Estimates from a network trained on simulations for possibly hypothetical materials (not calculations):

[ML-HSE] zinc molybdenum oxide in I-4, tetragonal, interstitial Zn (remark: further charges may be stable): charge-state transition level (0/1-) referenced to the VBM = 5.1 eV
[ML-r2SCAN+rVV10 with HSE06 band edges] InSiSe₃ in C2/m, monoclinic, P-on-Se substitution, at the chemical potential limit most favorable to the defect (remark: further charges may be stable): defect formation enthalpy with the Fermi energy at midgap = 0.8 eV
[ML-r²SCAN] Y₀.₅₅La₀.₂₄Si₀.₂₁O₁.₆ glass (remark: a learned potential made the glass): predicted band gap (tail states included) = 4.2 eV
[ML-r2SCAN+rVV10] TlCa(CS3)(SH) in P63/m (remark: without LO-TO splitting): highest Γ-point phonon frequency = 2400 cm-1
[ML-r²SCAN] film of ScNiSi on AlGaAs₂ (110): specific interface energy γi = 0.5 J/m^2
[ML-HSE] Cs₂K₃Li₃BaCdNi₂As₄Se₄ in P-1, triclinic: predicted Eg = 1.5 eV
[ML-r2SCAN+rVV10 with HSE06 band edges] spinel Er₂MgSe₄, Er vacancy, at the chemical potential limit most favorable to the defect (remark: further charges may be stable): defect formation enthalpy with the Fermi energy at midgap = 2.6 eV
[ML-r2SCAN+rVV10] (112)-oriented NaGe₃P₃ surface in Pmc2₁, orthorhombic: ionization energy = 4.8 eV
[ML-r²SCAN] ZrAl₆Ag₆Pd₇Rh in Immm, orthorhombic: E_f = -0.6 eV/atom
[ML-r2SCAN with HSE06 band edges] film of V₃Ir on AlSb (001) (remark: this method failed a lab check): electron Schottky barrier = 1.1 eV
[ML-r2SCAN+U and HSE06] Cs₄HfMo₆PbO₂₄ in P1, triclinic: static dielectric constant ε0 = 9
[ML-HSE] (10-10)-oriented Mg₂MnF₆ surface in P6₃mc, hexagonal, from the bulk band edges: ionization energy = 7.4 eV
[ML-r2SCAN+rVV10] PrSnAuS₅ in Pbam, orthorhombic: shear modulus of elasticity = 31 GPa
[ML-r2SCAN with hybrid band edges] a-Ta₀.₈Hf₀.₂O₂.₄/Si₃Ge insulator-semiconductor interface (remark: a learned potential made the glass; this method failed a lab check): electron injection barrier = 0.9 eV
[ML-r²SCAN] (101)-oriented FePt₆Au surface in P4/mmm, tetragonal: surface energy σ = 1.8 J/m^2
[ML-r2SCAN+rVV10] C12H10Cu2N4O8 in P21/c: effective mass of holes = 12 mₑ